Predictions of a model fitted to DFT for materials that may not exist (not simulated directly)

R-3c GaF₃(01-12) with a C2/c Ta₂O₅(111) overlayer; ML-r²SCAN+rVV10 with HSE06 band edges; valence band discontinuity ΔE_v (positive if higher in the film): 3.2 eV
F-43m AlP(100) with a Fm-3m RbF(100) overlayer; ML-r²SCAN+rVV10 with HSE06 band edges; valence band discontinuity ΔE_v (positive if higher in the film): -4.7 eV
P2₁/c HfO₂(10-1) with a Pmmn CrSBr(001) overlayer; ML-r²SCAN+rVV10 with HSE06 band edges; valence band discontinuity ΔE_v (positive if higher in the film): 0.0 eV
I-42d AgGaS₂(110) with an I4/mmm K₂HgO₂(001) overlayer; ML-r²SCAN+rVV10 with HSE06 band edges; valence band discontinuity ΔE_v (positive if higher in the film): 1.6 eV
F-43m SiGe(110) with a P4₂/mnm MgF₂(100) overlayer; ML-r²SCAN+rVV10 with HSE06 band edges; valence band discontinuity ΔE_v (positive if higher in the film): -6.9 eV
R3m InSe(0001) with a Pnnm InS(100) overlayer; ML-r²SCAN+rVV10 with HSE06 band edges; valence band discontinuity ΔE_v (positive if higher in the film): -1.6 eV
P-3m1 MgCl₂(0001) with an I-42m Cu₂ZnGeSe₄(101) overlayer; ML-r²SCAN+rVV10 with HSE06 band edges; valence band discontinuity ΔE_v (positive if higher in the film): 3.5 eV
Cmc2₁ BaZnF₄(010) with a R-3m CuRhO₂(01-12) overlayer; ML-r²SCAN+rVV10 with HSE06 band edges; valence band discontinuity ΔE_v (positive if higher in the film): 4.1 eV
I4/mmm Ba₄Sb₂O(101) with an I-42m Cu₂CdSnTe₄(001) overlayer; ML-r²SCAN+rVV10 with HSE06 band edges; valence band discontinuity ΔE_v (positive if higher in the film): -0.3 eV
P-3m1 CaCd₂P₂(0001) with an I4₁/amd TiO₂(101) overlayer; ML-r²SCAN+rVV10 with HSE06 band edges; valence band discontinuity ΔE_v (positive if higher in the film): -3.3 eV
F-43m BeTe(111)B with an I4₁/a SrWO₄(101) overlayer, coincidence cell 2; ML-r²SCAN+rVV10 with HSE06 band edges; valence band discontinuity ΔE_v (positive if higher in the film): -4.0 eV
P63/mmc MoTe2(0001) on Fmmm Rb2P3(111); ML-r²SCAN+rVV10 with HSE06 band edges; valence band discontinuity ΔE_v (positive if higher in the film): -0.8 eV